# Predictions of a model fitted to DFT for real and hypothetical materials (not calculations)

Q: What does ML-DD-RSH-CAM give for a native tin interstitial (Sn_i) in La4Sn3O12 (space group P1) (remark: further charges may be stable)?
A: The (1+/0) level relative to the valence band maximum is 4.64 eV.

Task: estimate the ML-r²SCAN result for a palladium atom occupying a carbon lattice site (PdC) in PaBeAl3C4 (space group Cm) (remark: further charges may be stable).
Answer: (1+/0) level relative to the valence band maximum 0.86 eV

Q: What does ML-HSE06 give for W on Nb's site in Au3NbTe4 (space group P-43m) (remark: further charges may be stable)?
A: The (1+/0) level relative to the valence band maximum is 0.92 eV.

Q: What does ML-HSE06 give for Cl on O's site in BiB2O4F (space group P32) (remark: further charges may be stable)?
A: The (1+/0) level relative to the valence band maximum is 4.58 eV.

Task: estimate the ML-DD-RSH-CAM result for a selenium atom occupying an arsenic lattice site (SeAs) in GeSi2As3 (space group C2/m) (remark: further charges may be stable).
Answer: (1+/0) level relative to the valence band maximum 1.22 eV

Q: What does ML-HSE06 give for antisite magnesium on the antimony sublattice (MgSb) in Ba2MgSbAs (space group Cmc21) (remark: further charges may be stable)?
A: The (1+/0) level relative to the valence band maximum is 0.95 eV.

Q: What does ML-r2SCAN with HSE06 band edges give for antisite niobium on the potassium sublattice (NbK) in KNd2NbO6 (space group P21/c) (remark: further charges may be stable; 4f levels left out)?
A: The (1+/0) level relative to the valence band maximum is 4.32 eV.

Q: What does ML-HSE06 give for antisite sulfur on the zinc sublattice (SZn) in LiZn2GaS4 (space group I-42m) (remark: further charges may be stable)?
A: The (1+/0) level relative to the valence band maximum is 0.81 eV.

Q: What does ML-r2SCAN with HSE06 band edges give for a vacancy on the oxygen sublattice (VO) in LaAgOS (space group P1) (remark: further charges may be stable)?
A: The (1+/0) level relative to the valence band maximum is 2.03 eV.

Task: estimate the ML-r2SCAN with HSE06 band edges result for F on O's site in ZnWO4 (space group P2/c) (remark: further charges may be stable).
Answer: (1+/0) level relative to the valence band maximum 3.73 eV

Task: estimate the ML-HSE06 result for antisite beryllium on the phosphorus sublattice (BeP) in Be2GaPN4 (space group I-42m) (remark: further charges may be stable).
Answer: (1+/0) level relative to the valence band maximum 0.67 eV

Task: estimate the ML-DD-RSH-CAM result for a vacancy on the hydrogen sublattice (VH) in Cs3WH7 (space group Fmm2) (remark: further charges may be stable).
Answer: (1+/0) level relative to the valence band maximum 2.46 eV